A machine-learned model estimated all of the following values to approximate the stated functional; they are not calculations or measurements. Some random noise has been added.

ML-predicted hybrid DFT (HSE06) | the N interstitial trapped by a dopant-vacancy complex of composition As3V in Ge (remark: all defects neutral) | stepwise interstitial binding energy | 0.79 eV
The ML-predicted DFT (r2SCAN) functional places the work of separation (relaxed separated slabs minus the joined interface, per unit area, with the impurity on its preferred side) for the Sn(100)/Mo$_{2}$N(100) interface with 3.0 C atoms per square nanometre (remark: not checked against measurements) at 1.1 J/m^2.
ML-predicted DFT (r2SCAN) interfacial segregation energy for Mg occupying one Ge site at the Mo/Ge(110) interface (remark: an idealized interface): -2.06 eV.
The entry for a N dopant on an As site next to a Te dopant on an As site in B3 aluminium arsenide records the ML-predicted hybrid DFT (HSE06) binding energy (positive if they attract) (between neutral defects) as 0.79 eV.
The ML-predicted hybrid DFT (HSE06) binding energy of the complex (neutral defects, energy cost of separating the pair) for Feᵢ–Agᵢ in diamond cubic Si (Fd3̄m) is about 0.4 eV.
At the ML-predicted DFT (r2SCAN) level, the interface segregation energy for a substitutional C atom sitting between the Y$_{3}$Si$_{5}$ film and the Ge(001) surface (remark: an idealized interface) is -1.30 eV.
In ML-predicted DFT (r2SCAN), the interface segregation energy (lowest-energy interface site minus semiconductor bulk site) associated with a single Cu interstitial at the plane of contact between ErBi (relaxed from COD 1539423) and Si(110) (remark: an idealized interface) is -1.74 eV.
If you need the bulk-to-interface segregation energy for a single Sb atom replacing Ge at the interface between Er$_{3}$Si$_{5}$ and Ge(001) (remark: an idealized interface), ML-predicted DFT (r2SCAN) gives -1.3 eV.
The binding energy (energy cost of separating the pair) for neutral pair from neutral constituents that ML-predicted hybrid DFT (HSE06) assigns to the (Wᵢ + W_Ga) complex in gallium mononitride is 0.8 eV.
What does ML-predicted hybrid DFT (HSE06) give for the pair binding energy (energy cost of separating the pair) for neutral pair from neutral constituents of a defect pair of a Fe-on-Sr substitution and a Zr-on-Ti substitution in antiferrodistortive strontium titanate? 0.77 eV.
Result for the complex formed when Al at an interstitial site joins a monovacancy with three As substituted in its first shell in Si-I (remark: all defects neutral), ML-predicted hybrid DFT (HSE06) level, stepwise interstitial binding energy: 4.7 eV.
For B on Ge's site next to interstitial F in diamond-cubic Ge (Fd-3m), ML-predicted hybrid DFT (HSE06) gives the E_bind (positive if bound) for neutral pair from neutral constituents as about 0.7 eV.
The predicted interstitial trapping energy for a single Cr interstitial added to the Ga4V complex in Ge (germanium) (remark: all defects neutral), using ML-predicted hybrid DFT (HSE06), is 2.19 eV.
